# Neural-network predictions for possibly hypothetical materials (not calculations)

Calculations on tetragonal HoAl3Co4Pd [No. 99] with ML-r2SCAN meta-GGA yield a longitudinal speed of sound of 5.45 km s⁻¹.